At the ML-r2SCAN+rVV10 level, CuZn (110) on W₂C (101) (ζ-Fe2N structure) (remark: this method failed a lab check) shows a work of separation of 3.18 J/m². At the ML-r2SCAN+rVV10 level, Sr (001) on AlN (101̄0) (wurtzite structure) (remark: this method failed a lab check) shows a work of separation of 1.36 J/m². According to ML-r2SCAN+rVV10, Co (0001) on PtCoO₂ (112̄0) (delafossite structure) (remark: this method failed a lab check) has a work of separation of 2.92 J/m². According to ML-r2SCAN+rVV10, K (110) on TiO₂ (100) (rutile structure) (remark: this method failed a lab check) has a work of separation of 0.93 J/m². At the ML-r2SCAN+rVV10 level, CuZn (110) on MgGa₂O₄ (001) (spinel structure) (remark: this method failed a lab check) shows a work of separation of 0.70 J/m². According to ML-r2SCAN+rVV10, Be (0001) on Ta₂C (0001) (anti-CdI2 structure) (remark: this method failed a lab check) has a work of separation of 4.74 J/m². At the ML-r2SCAN+rVV10 level, Pd(001) on TiO2-ended SrTiO3(001) (cubic perovskite structure) (remark: this method failed a lab check) shows a work of separation of 1.48 J/m². According to ML-r2SCAN+rVV10, Os (0001) on MgO (110) (rock salt structure) (remark: this method failed a lab check) has a work of separation of 2.17 J/m². At the ML-r2SCAN+rVV10 level, Zr (0001) on N-terminated MoN (112̄0) (δ-MoN structure) (remark: this method failed a lab check) shows a work of separation of 4.64 J/m². According to ML-r2SCAN+rVV10, Ba (110) on LaB₆ (111) (calcium hexaboride structure) (remark: this method failed a lab check) has a work of separation of 1.27 J/m². According to ML-r2SCAN+rVV10, NiAl (110) on Ta₂O₅ (111) (B-type pentoxide structure) (remark: this method failed a lab check) has a work of separation of 0.91 J/m². At the ML-r2SCAN+rVV10 level, Pb (001) on TeO₂ (100) (paratellurite structure) (remark: this method failed a lab check) shows a work of separation of 0.28 J/m². At the ML-r2SCAN+rVV10 level, Sr(111) on LaScO3(010) (orthorhombic perovskite structure) (remark: this method failed a lab check) shows a work of separation of 1.86 J/m². At the ML-r2SCAN+rVV10 level, Pd (001) on Ta-terminated Ta₂N (0001) (ε-Fe2N structure) (remark: this method failed a lab check) shows a work of separation of 5.81 J/m². At the ML-r2SCAN+rVV10 level, Tl (0001) on BN (110) (zinc blende structure) (remark: this method failed a lab check) shows a work of separation of 0.41 J/m². According to ML-r2SCAN+rVV10, Fe(110) on CoSi(001) (FeSi structure) (remark: this method failed a lab check) has a work of separation of 4.13 J/m².